Please note that all values here are machine-learned estimates of the indicated method's results, not actual calculations or measurements. Some random noise has been added.

Property: pair stabilization energy (energy saved by combining two neutral defects into a neutral complex); system: the Ni_i defect adjacent to an interstitial Zn atom in CdTe (F-43m); ML-estimated HSE06 value: 1.4 eV.
ML-estimated HSE06 | the V_O defect in fluorite CeO2 after capturing Ti at an interstitial site | neutral-state binding energy | 1.5 eV
For Br on the F sublattice adjacent to Ni substituting for Ca in CaF2, the binding energy (drop in energy from two distant neutral defects to one neutral pair) at the ML-estimated HSE06 level of theory is 0.95 eV.
[ML-estimated HSE06] The pair binding strength (energy by which the neutral pair lies below its separate neutral constituents) for a complex of one W atom in an interstitial position and interstitial Pd at nearest-neighbour separation in Si2N2O is 1.8 eV.
ML-estimated HSE06 puts the binding energy (energy released when two neutral defects form a neutral pair) for one Cr atom in an interstitial position next to B at a site normally held by Ge in quartz-type GeO2 at 5.46 eV.
Question: For the first-neighbour pair formed by the vanadium interstitial and a single Li atom replacing Sn in SnO2, what is the binding energy (cost of moving the two defects far apart, all species neutral) in ML-estimated HSE06? Answer: 9.0 eV.
